Estimates, from a fitted model

# ML-estimated energy gap [eV]; ML-estimated enthalpy of formation [eV/at.]
K6Na2CuC2O9 | 2.59 -1.8
triclinic Na₃FeP₂S₈ (P1̄) | 1.90 -0.8
Zr₂N₁.₈P₀.₂Se | 2.22 -1.8
FeGa2.32Al0.68 | 0.33 -0.23
Ce2Ge0.2Sn0.8S5 (Pnma) | 1.75 -1.8
Co2.76Zn0.24P2O8 (P21/c) | 3.95 -2.1
RuSe₀.₁₆S₁.₈₄ | 1.31 -0.69
TaKSe₂O₇ | 4.52 -1.8
P₃CCl₁₃O₂ | 4.65 -0.9
orthorhombic La₂S₂.₉₈Se₀.₀₂ (Pnma) | 2.77 -2.5
Ag₃SeF₀.₁₃I₀.₈₇ | 0.84 -0.22
lithium magnesium gallium hydride (LiMgGaH₆) | 3.99 -0.11
Cu₃Sb₂Cl₉ | 2.39 -0.8
CoN₀.₁₈Sb₂.₈₂ | 0.20 -0.12
C₂S₂.₈₅Se₀.₁₅I | 2.15 0.22
lead mercury telluride (Pb₀.₈Hg₀.₂Te) | 0.27 -0.31
Mg₂SiS₄ | 4.27 -1.4
BiOBr₀.₈₇I₀.₁₃ | 2.21 -1.2
Ca3TbRhO6 | 2.48 -2.9
Na3Se4As (Pmn21) | 2.07 -0.8
Ba₄Fe₂Ge₃S₉F₈ | 2.31 -2.2
K₀.₁₅Cu₂.₈₅NO₀.₃₉₆ | 1.37 0.04
Dy₃Na₂Ga₃GeS₁₂ | 2.98 -1.5
Pb0.4Ca0.24Mn0.06Sr0.3MoO4 | 2.80 -2.3
Bi2SeS2 | 0.56 -0.32
Cu₃GeO | 1.24 -0.38
CoP2Se2O10 | 3.75 -1.7
titanium manganese oxide (Ti₀.₆Mn₀.₄O₂) | 1.84 -2.7
lanthanum neodymium scandium oxide (La₀.₂₅Nd₀.₇₅ScO₃) | 5.57 -3.9
SrTa0.2Nb0.8O2N | 2.05 -2.5
FeIn2PbSe5 | 1.09 -0.54
SrCa₂B₂O₆ | 6.60 -3.2